{"compound": "(10-11) Ga4SeS3 surface", "space_group": "R3m", "method": "ML-r²SCAN+rVV10", "ionization potential [eV]": 5.85}
{"compound": "(10-14) In25Al7Y4N36 surface", "space_group": "R-3m", "method": "ML-DFT (r2SCAN)", "ionization potential [eV]": 4.46}